A fitted model's guesses for known or invented materials.

With ML-r2SCAN+D3, we obtain for a-Ge$_{26}$Si$_{11}$As$_{6}$Te$_{49}$Se$_{8}$ (remark: a learned potential made the glass) an estimated E$_{g}$ excluding tail states of 1.1 eV. With ML-HSE06 hybrid DFT, we obtain for amorphous Ge oxynitride with 17% N (remark: a learned potential made the glass) an estimated E$_{g}$ (with band tails) of 3.7 eV. Calculations on amorphous Al51Si44La5 oxynitride with 22% N with ML-r2SCAN meta-GGA (remark: a learned potential made the glass) yield an estimated E$_{g}$ (with band tails) of 3.4 eV. Calculations on amorphous 48.2SrO·47.1SiO$_{2}$·4.7Al$_{2}$O$_{3}$ with ML-r2SCAN meta-GGA (remark: a learned potential made the glass) yield an estimated E$_{g}$ (with band tails) of 4.2 eV. Calculations on amorphous La68Si32 oxide with ML-r2SCAN meta-GGA (remark: a learned potential made the glass) yield an estimated E$_{g}$ (with band tails) of 4.3 eV. With ML-r2SCAN+D3, we obtain for a-Ge$_{53}$Sb$_{39}$S$_{8}$ (remark: a learned potential made the glass) an estimated E$_{g}$ excluding tail states of 1.1 eV. With ML-r2SCAN+D3, we obtain for amorphous Ge31Sb5S49Se15 (remark: a learned potential made the glass) an estimated E$_{g}$ excluding tail states of 2.1 eV. Calculations on a-Ga$_{34}$Ge$_{14}$Se$_{12}$S$_{40}$ with ML-HSE06 hybrid DFT (remark: a learned potential made the glass) yield an estimated E$_{g}$ excluding tail states of 2.6 eV. Calculations on a-Ge$_{25}$Sb$_{27}$Se$_{14}$S$_{34}$ with ML-r2SCAN+D3 (remark: a learned potential made the glass) yield an estimated E$_{g}$ excluding tail states of 1.4 eV. Calculations on amorphous Ge77Al23 oxynitride with 7% N with ML-r2SCAN meta-GGA (remark: a learned potential made the glass) yield an estimated E$_{g}$ (with band tails) of 3.2 eV. With ML-r2SCAN meta-GGA, we obtain for amorphous La56Si28Sr10Y6 oxynitride with 15% N (remark: a learned potential made the glass) an estimated E$_{g}$ (with band tails) of 3.2 eV. With ML-HSE06 hybrid DFT, we obtain for amorphous Al74Se26 oxide (remark: a learned potential made the glass) an estimated E$_{g}$ (with band tails) of 4.8 eV. With ML-HSE06 hybrid DFT, we obtain for a-Si$_{13}$Sb$_{3}$Se$_{84}$ (remark: a learned potential made the glass) an estimated E$_{g}$ excluding tail states of 2.3 eV. Calculations on amorphous Ge24Ta17Al17Te21Se21 with ML-HSE06 hybrid DFT (remark: a learned potential made the glass) yield an estimated E$_{g}$ excluding tail states of 2.0 eV. Calculations on a-Si$_{0.67}$Y$_{0.33}$O$_{1.202}$N$_{0.422}$ with ML-HSE06 hybrid DFT (remark: a learned potential made the glass) yield an estimated E$_{g}$ (with band tails) of 4.6 eV. Calculations on amorphous Sb54Ta39Y7 oxynitride with 40% N with ML-r2SCAN meta-GGA (remark: a learned potential made the glass) yield an estimated E$_{g}$ (with band tails) of 2.2 eV.